Values estimated by a neural network for materials that may not exist (not first-principles results):

| Formula | Symmetry | System | Theory | Remark | Result |
|---|---|---|---|---|---|
| Ca3InSb3 | Cmce | In and Ca on each other's sites, charge: 0 | ML-r2SCAN+rVV10 | - | energy to exchange two nearby atoms 1.68 eV |
| InCu5O4 | P-1 | - | ML-DFT (r2SCAN) | - | plasma frequency 0.73 eV |
| Nb2MgS4 | Pbcm | - | ML-DFT (r2SCAN) | - | hole mass 0.58 m_e |
| a-Ge0.41Ta0.39La0.2O2.1 | - | - | ML-r2SCAN+rVV10 | a learned potential made the glass | formation energy -2.68 eV/atom |
| Mn3Ge6Mo2Pd | C2/m | - | ML-DFT (r2SCAN) | - | plasma frequency 2.47 eV |
| In0.4375Ga0.5625As0.9375Sb0.0625/InGaP (43.75% In) heterojunction (substrate: GaAs(001)) | - | - | ML-HSE06 + spin-orbit coupling | this method failed a lab check | electron barrier from the first layer into the second 0.56 eV |
| yttrium(III) nitride | Fm-3m | - | ML-r2SCAN, quasi-harmonic to first order | - | mean linear thermal expansion at 300 K by r2SCAN 8.7 10⁻⁶/K |
| a-La0.8Tm0.2O1.5 gate dielectric on 4H-SiC | - | - | ML-r2SCAN with hybrid band edges | a learned potential made the glass; this method failed a lab check; 4f levels left out | electron barrier 0.05 eV |
| Sn3YSr8RbTe13 | C2 | - | ML-r2SCAN+rVV10 | - | formation energy -1.54 eV/atom |
| cubic trivanadium silicide (100)/tetragonal Ca4As2O (001) stack | - | - | ML-r2SCAN+rVV10 with HSE06 band edges | this method failed a lab check | electron barrier 0.44 eV |
| TiGe3O8 | Pmmm | - | ML-DFT (r2SCAN) | - | predicted band gap 2.19 eV |
| Cu3Ti2Nb3 | Immm | - | ML-DFT (r2SCAN) | - | plasma frequency 3.92 eV |